Rough figures, taken from calculations and perturbed at random

[approximate HSE06] ordered Hf0.5Zr0.5O2 in Pc, W replacing Hf (W_Hf), ordered alloy phase: trap depth Ec − Et (+2/+1) = 2.19 eV